Estimated by a model fitted to DFT

theta-Al2O3, C–O defect pair (C_O–O_Al)
functional: ML-predicted hybrid DFT (HSE06)
pair binding energy (Fermi level at the conduction band minimum, energy cost of separating the pair): -0.36 eV

orthorhombic Hf1 O2 (space group Pca2_1, no. 29), Re–N defect pair (Re_Hf–N_i)
functional: ML-estimated hybrid DFT (HSE06)
remark: shallow levels aren't counted
acceptor level (0/−) below E_c: 1.89 eV